| Formula | Symmetry | Method | Result |
|---|---|---|---|
| monoclinic V₂Pt₄Ga₃ | C2/m | ML-r2SCAN | lowest Drude plasma frequency 1.73 eV |
| monoclinic copper(I) vanadate | P2₁/c | ML-r²SCAN+U and HSE06 | ionic dielectric constant 5.2 |